Q: What does ML-r2SCAN with HSE06 band edges give for interstitial H in SnO2 (P42/mnm) (remark: further charges may be stable)?
A: The trap level E_t − E_v (+1/0) is 2.80 eV.

Task: estimate the ML-r²SCAN result for Rh3Ru2Pd5Al5Ti5 (No. 119).
Answer: modulus of rigidity (G) 82 GPa

Task: estimate the ML-r²SCAN result for the (100) surface plane of Y-Al-Ag-Ir compound YAl3Ag6Ir (No. 57).
Answer: workfunction 4.17 eV

Q: What does ML-r2SCAN+rVV10 with HSE06 band edges give for 1L-InSe/iridium (110) (remark: this method failed a lab check)?
A: The electron injection barrier is 0.70 eV.

Task: estimate the ML-HSE06 result for amorphous S69Y31 oxynitride with 32% N (remark: a learned potential made the glass).
Answer: estimated gap with tail states 4.25 eV

Q: What does ML-DD-RSH-CAM with spin-orbit coupling give for ordered Cd0.2Zn0.8Te (No. 119)?
A: The estimated E_gap is 2.12 eV.

Task: estimate the ML-r2SCAN with HSE06's shift result for SiLaON glass (34.2 at.% Si, 6.5 at.% La, 21.3 at.% O and 37.9 at.% N) (remark: a learned potential made the glass; this method failed a lab check).
Answer: estimated Tauc optical gap 4.60 eV

Task: estimate the ML-r²SCAN result for the (103) surface plane of Dy3Cu4P4 (dysprosium copper phosphide) (No. 71).
Answer: workfunction 3.68 eV

Q: What does an ML model of a dielectric-dependent hybrid with spin–orbit coupling give for the junction between BiGaO3 and barium zirconate, (001) orientation, at the in-plane lattice constant of Ca0.5Pb0.5HfO3 (remark: this method failed a lab check)?
A: The VBM of BiGaO3 relative to BaZrO3 is 1.20 eV.

Task: estimate the ML-r2SCAN+rVV10 result for Te-S-Sn glass (29 at.% S and 9 at.% Sn, balance Te) (remark: a learned potential made the glass).
Answer: Young's modulus 19.5 GPa

Task: estimate the ML-r2SCAN with HSE06 band edges result for Nb on Ti's site in Ba2PbTiO6 (Pm) (in the growth that favours it most) (remark: further charges may be stable).
Answer: formation energy with the Fermi level at midgap -0.16 eV

Task: estimate the ML model of the study of adsorption in HSE06+D4 (starting from r2SCAN's structures) result for the (100) surface plane of Li3GdBr6 (lithium gadolinium bromide) (No. 5).
Answer: ΔE_ads of O (HSE06-D4) 2.31 eV